Machine-learning estimates, not calculations

Q: What does surrogate HSE06 give for substitutional strontium on the gallium sublattice beside nitrogen on the oxygen site in β-Ga2O3 (space group C2/m) (remark: shallow levels aren't counted)?
A: The (+3/+2) level measured from the valence band maximum is 1.23 eV.

Task: estimate the ML-estimated HSE06 result for the Ag_Hf-Al_Hf complex in monoclinic HfO2 (remark: shallow levels aren't counted).
Answer: (-1/-2) level measured from the valence band maximum 1.21 eV

Q: What does ML-estimated HSE06 give for the 1NN complex of Ga on the O sublattice with Be substituting for In in bixbyite In2O3 (remark: shallow levels aren't counted)?
A: The transition level above valence band (+4/+2) is 1.72 eV.

Q: What does surrogate HSE06 give for a nearest-neighbor pair of Sc in place of one Al atom and Li in place of one Al atom in α-Al2O3 (remark: shallow levels aren't counted)?
A: The transition level above valence band (+1/0) is 0.73 eV.

Task: estimate the ML-estimated HSE06 result for the Cd_Si-V_Hf pair in HfSiO4 (space group I41/amd) (remark: shallow levels aren't counted).
Answer: energy of the -2/-3 transition above the valence band top 2.36 eV

Q: What does surrogate HSE06 give for a complex of substitutional palladium on the carbon sublattice and a cobalt interstitial in C (space group Fd-3m) (remark: shallow levels aren't counted)?
A: The thermodynamic charge transition level (0/-1) from the valence band is 3.23 eV.

Task: estimate the ML-estimated HSE06 result for a complex of arsenic substituting for oxygen and a cadmium atom occupying a hafnium site in HfZrO4 (space group Pc) (an ordered alloy) (remark: shallow levels aren't counted).
Answer: transition level above valence band (+5/+3) 1.31 eV